Surrogate-model predictions for materials that may not exist (not calculations):

Q: What does ML-r2SCAN+rVV10 shifted to the HSE06 gap give for Cs3Mg4Sc4InI24 [I-42d, no. 122]?
A: The Abbe's number is 9.9.

Task: estimate the ML-r2SCAN+rVV10 shifted to the HSE06 gap result for Tl2ScInBr6 [R-3].
Answer: Abbe's number 11.5

Task: estimate the ML-r2SCAN+U shifted to the HSE06 gap result for Rb2AgInF6 [Fm-3m].
Answer: Abbe's number 58.3

Q: What does ML-r2SCAN+U shifted to the HSE06 gap give for Li2MnGaF7 [P3121, no. 152]?
A: The Abbe's number is 92.